## I4/mmm Bi2O2Se(103) on P42/mnm GeO2(100)
ML-r²SCAN+rVV10 results
remark: this method failed a lab check
work of separation W$_{sep}$: 0.50 J/m²

## amorphous S$_{53}$Sb$_{30}$Ga$_{17}$
ML-r²SCAN+rVV10 results
remark: a learned potential made the glass
material density: 4.14 g/cm^3

## ZnTiN$_{2}$ (space group #122), point defect Li$_{\mathrm{Zn}}$
ML-HSE06 results
remark: further charges may be stable
acceptor level (0/-) above E$_{v}$: 0.18 eV

## orthorhombic Zn$_{2}$SnO$_{4}$(010) [spinel (110)]/tetragonal Si$_{3}$Ge(210) [diamond structure (310)] junction
ML-r²SCAN+rVV10 results
remark: this method failed a lab check
work of separation W$_{sep}$: 2.84 J/m²

## Li$_{2}$VF$_{4}$ (space group #1)
ML-r²SCAN+U results
effective hole mass: 28.2 m0

## La$_{3}$Zn$_{2}$Si$_{3}$ (space group #11)
ML-r2SCAN results
bulk modulus B$_{0}$: 70 GPa

## (001)-oriented Ba$_{4}$MgS$_{5}$ surface (space group #71), from the bulk band edges
ML-HSE06 results
ionisation energy: 4.69 eV

## (100)-oriented PbZrS$_{3}$ surface (space group #62), from the bulk band edges
ML-HSE06 results
ionisation energy: 5.91 eV

## (013)-oriented Hf$_{3}$Re$_{3}$Mo$_{2}$ surface (space group #38)
ML-RPBE results
RPBE-calculated hydrogen adsorption energy ΔE_H*: -0.94 eV

## antifluorite K$_{2}$S(110)/monoclinic HfZrO$_{4}$(001) [ferroelectric hafnia (100)] junction
ML-r²SCAN+rVV10 results
remark: this method failed a lab check
work of separation W$_{sep}$: 0.90 J/m²

## Sc10C3Bi4 (space group I4/mmm), (110) surface
ML-r2SCAN results
E$_{surf}$: 0.92 J/m²

## Ni$_{5}$Cu$_{6}$Au (space group #71)
ML-r2SCAN results
plasma frequency ω$_{p}$: 4.88 eV

## amorphous Al60Zr35Hf5 oxide
ML-r2SCAN results
remark: a learned potential made the glass
dielectric constant κ (static): 14.4

## Nb$_{3}$Pt/Si(001) metal-semiconductor junction, with Te segregated at the interface
ML-r2SCAN results
energy per unit interface area: 0.68 J/m²

## (011)-oriented Mg$_{2}$CdHgSe$_{4}$ surface (space group #2)
ML-r²SCAN+rVV10 results
E$_{surf}$: 0.47 J/m²

## Ga$_{4}$PaSb$_{2}$Te (space group #121)
ML-r²SCAN+rVV10 results
elastic shear modulus: 28.3 GPa